Estimated by a model fitted to DFT

Cu(110) (Fm-3m) on Y2BiO2(103) (I4/mmm) / ML-r²SCAN+rVV10 / work of separation: 1.59 J/m2
CoGa3(001) (P42/mnm) on ScSb(100) (Fm-3m) / ML-r²SCAN+rVV10 / work of separation: 1.67 J/m2
Fm-3m Au(111) on P4/mmm TaRu(111) / ML-r²SCAN+rVV10 / work of separation: 3.42 J/m2
PtTe(0001) (R-3m) on GaAs(110) (F-43m) / ML-r²SCAN+rVV10 (remark: this method failed a lab check: work of separation) / work of separation: 0.35 J/m2
Os(0001)–CuAl2-type Ta2Si(101) interface / ML-r²SCAN+rVV10 (remark: this method has passed no lab check, and failed one on pairs that react) / work of separation: 5.42 J/m2
NbP(101) (I41md) on MoSe2(0001) (P63/mmc) / ML-r²SCAN+rVV10 (remark: this method failed a lab check: work of separation) / work of separation: 0.48 J/m2
Ir(001)–MnP-type PtSi(111) interface / ML-r²SCAN+rVV10 (remark: this method has passed no lab check, and failed one on pairs that react) / work of separation: 4.23 J/m2
TiSe2(0001) (P-3m1) on Te4O9(0001) (R-3) / ML-r²SCAN+rVV10 (remark: this method failed a lab check: work of separation) / work of separation: 0.3 J/m2
NbB2(10-11) (P6/mmm) on Nb3Pt(110) (Pm-3n) / ML-r²SCAN+rVV10 / work of separation: 4.19 J/m2
CsS(010) (Immm) on CeO2(111) (Fm-3m) / ML-r²SCAN+rVV10 / work of separation: 0.42 J/m2
P6222 NbGe2(0001) on F-43m InP(111)A / ML-r²SCAN+rVV10 (remark: this method failed a lab check: work of separation) / work of separation: 1.67 J/m2
Ta2Se(001) (P4/nmm) on NaBr(100) (Fm-3m) / ML-r²SCAN+rVV10 (remark: this method failed a lab check: work of separation) / work of separation: 0.28 J/m2
Al3Sc(111)–ruthenium diboride-type RuB2(110) interface / ML-r²SCAN+rVV10 (remark: this method has passed no lab check, and failed one on pairs that react) / work of separation: 3.29 J/m2
Co2AlSi2(0001) (P-3m1) on Co2MnSi(111) (Fm-3m) / ML-r²SCAN+rVV10 / work of separation: 5.48 J/m2
Pm-3m TiRe(100) on P4/nmm TaMoN(001) / ML-r²SCAN+rVV10 / work of separation: 5.46 J/m2
AlGaN2(010) (Pmc21) [wurtzite (10-10)] on NdN(100) (Fm-3m) / ML-r²SCAN+rVV10 / work of separation: 1.5 J/m2
Ru(0001) (P63/mmc) on Cu2SnTe3(121) (Imm2) / ML-r²SCAN+rVV10 / work of separation: 2.56 J/m2
Cu3Au(111)–anti-anatase-type Mo2N(001) interface / ML-r²SCAN+rVV10 (remark: this method has passed no lab check, and failed one on pairs that react) / work of separation: 2.94 J/m2
Na(100) (Im-3m) on K(110) (Im-3m) / ML-r²SCAN+rVV10 / work of separation: 0.32 J/m2
BaTe2(112) (I4/mcm) on BaTiO3(110) (P4mm) / ML-r²SCAN+rVV10 / work of separation: 0.96 J/m2
P6/mmm TiB2(10-11) on P213 FeSi(110) / ML-r²SCAN+rVV10 (remark: this method failed a lab check: work of separation) / work of separation: 3.28 J/m2
LaZn5(10-10) (P6/mmm) on ZnRh2O4(100) (Fd-3m) / ML-r²SCAN+rVV10 (remark: this method failed a lab check: work of separation) / work of separation: 4.04 J/m2
AlP(111)A (F-43m) on Be2C(111) (Fm-3m) / ML-r²SCAN+rVV10 / work of separation: 0.81 J/m2
I4/m Ta4N5(001) on P63/mmc Co(10-10) / ML-r²SCAN+rVV10 / work of separation: 2.76 J/m2
SrSn(010) (Cmcm) on Mo3Si(110) (Pm-3n) / ML-r²SCAN+rVV10 / work of separation: 1.79 J/m2
In(101)–Si3N4(0001) (β-silicon nitride type) interface / ML-r²SCAN+rVV10 (remark: this method failed its lab check) / work of separation: 0.93 J/m2
PdGa(100) (P213) on MgAg(110) (Pm-3m) / ML-r²SCAN+rVV10 / work of separation: 2.32 J/m2
HfIr3(100) (Pm-3m) on Rb2HgO2(110) (I4/mmm) / ML-r²SCAN+rVV10 (remark: this method failed a lab check: work of separation) / work of separation: 2.22 J/m2
WSe2(0001) (P63/mmc) on LuNiSb(110) (F-43m) / ML-r²SCAN+rVV10 / work of separation: 0.6 J/m2
Ni2In3(01-11) (P-3m1) on TmNiSb(110) (F-43m) / ML-r²SCAN+rVV10 (remark: this method failed a lab check: work of separation) / work of separation: 1.91 J/m2
YPt3(111) (Pm-3m) on LaOF(100) (P4/nmm) / ML-r²SCAN+rVV10 (remark: this method failed a lab check: work of separation) / work of separation: 1.15 J/m2
Hf(0001)–rock salt-type KCl(110) interface / ML-r²SCAN+rVV10 (remark: this method failed a lab check: a work of adhesion's change between two substrates) / work of separation: 0.72 J/m2